Estimated by a model fitted to DFT

Compound, Method, Remark, Work of separation [J/m²]
BaAg2(112) [Imma]/CaMg2N2(0001) [P-3m1] interface, surrogate r2SCAN+rVV10, this method failed a lab check: work of separation, 0.94
P4/mmm FePt(100) on Imma Ca3GeO(121), surrogate r2SCAN+rVV10, this method failed a lab check: work of separation, 1.95
Dy(10-10) [P63/mmc]/ScPt(110) [Pm-3m] interface, surrogate r2SCAN+rVV10, -, 2.48
ScAl3(110) [Pm-3m]/RbYS2(10-14) [R-3m] interface, surrogate r2SCAN+rVV10, this method failed a lab check: work of separation, 0.84
Ta3B2(110) [P4/mbm]/AlP(110) [F-43m] interface, surrogate r2SCAN+rVV10, this method failed a lab check: work of separation, 2.89
Ti5Te4(110) [I4/m]/LaN(100) [Fm-3m] interface, surrogate r2SCAN+rVV10, this method failed a lab check: work of separation, 1.02
Zr3AlN(010) [Cmcm]/Nb3B4(001) [Immm] interface, surrogate r2SCAN+rVV10, -, 4.61
InP(110) [F-43m]/B2O3(01-11) [P3121] interface, surrogate r2SCAN+rVV10, -, 0.23